Surrogate-model predictions

Task: estimate the surrogate HSE06 result for Sc on Si's site next to interstitial N in 4H-SiC (P63mc).
Answer: binding energy E_b ((Sc_Si–Nᵢ) (q = 0) formed from Sc_Si (q = -1) + Nᵢ (q = +1), isolated defects minus complex) 1.2 eV

Q: What does ML-estimated r2SCAN give for migration of the W interstitial in θ-Al₂O₃ (C2/m) (charge state 0)?
A: The migration barrier is 0.94 eV.

Q: What does ML-estimated HSE06 give for Fe on Hf's site next to Lu on Hf's site in monoclinic HfO2 (P21/c)?
A: The binding energy E_b ((Fe_Hf–Lu_Hf) (q = -2) formed from Fe_Hf (q = -1) + Lu_Hf (q = -1), isolated defects minus complex) is -0.14 eV.